Compound; Space group; System; Method; Valence band maximum below the vacuum level [eV]
InHf3F15; R-3c, #167; (01-12) surface plane, from the bulk band edges; ML-DFT (r2SCAN); 11.02
CaThP2; R-3m; (10-14) surface, from the bulk band edges; ML-hybrid DFT (HSE06); 4.48
MgCa4O5; P3m1; (0001) surface, from the bulk band edges; ML-DFT (r2SCAN); 4.45
La2SiO5; P21/c; (102) surface, from the bulk band edges; ML-DFT (r2SCAN); 6.22
MgMnV2O8; C2/m, #12; (10-1) surface plane, from the bulk band edges; ML-hybrid DFT (HSE06); 9.29
LuNbO4; Pnc2, #30; (010) surface plane, from the bulk band edges; ML-hybrid DFT (HSE06); 8.91
Ba3Mg2Si12HgO30; P-1, #2; (10-2) surface plane, from the bulk band edges; ML-hybrid DFT (HSE06); 7.92
SrBiCuS3; Cmcm; (001) surface, from the bulk band edges; ML-hybrid DFT (HSE06); 5.25
Sr3Cu2O4Cl2; I4/mmm, #139; (112) surface plane, from the bulk band edges; ML-DFT (r2SCAN); 3.89
ZrTaSiBO8; I-4m2; (100) surface, from the bulk band edges; ML-DFT (r2SCAN); 7.98
C13H9BrN4; Cc, #9; (110) surface plane, from the bulk band edges; ML-DFT (r2SCAN); 5.70
Cs3ZrOF5; I4mm; (001) surface, from the bulk band edges; ML-DFT (r2SCAN); 4.87
MgGeO3; R-3, #148; (13-41) surface plane, from the bulk band edges; ML-DFT (r2SCAN); 8.10
RbScO2; C2/c, #15; (010) surface plane, from the bulk band edges; ML-hybrid DFT (HSE06); 4.93
PdSeO4; C2/c, #15; (221) surface plane, from the bulk band edges; ML-hybrid DFT (HSE06); 8.21
Rb3Cu3As2; R-3m, #166; (01-12) surface plane, from the bulk band edges; ML-hybrid DFT (HSE06); 2.73
MgP4Te; Pmn21; (110) surface, from the bulk band edges; ML-hybrid DFT (HSE06); 5.33
BiP2F3; P21/m, #11; (001) surface plane, from the bulk band edges; ML-r²SCAN+rVV10; 5.75
SeO2; P42/mnm, #136; (110) surface plane, from the bulk band edges; ML-hybrid DFT (HSE06); 7.76
MoO2(BrO3)2; P21/c; (11-2) surface, from the bulk band edges; ML-hybrid DFT (HSE06); 9.12
Mg4PdO6; R-3c, #167; (01-12) surface plane, from the bulk band edges; ML-hybrid DFT (HSE06); 5.94
SrYAgSe3; P21/m, #11; (100) surface plane, from the bulk band edges; ML-r²SCAN+rVV10; 5.16
Na2CdSnS4; I-42m, #121; (001) surface plane, from the bulk band edges; ML-r²SCAN+rVV10; 4.65
Ra4GaGe3O12; P1, #1; (21-1) surface plane, from the bulk band edges; ML-DFT (r2SCAN); 5.71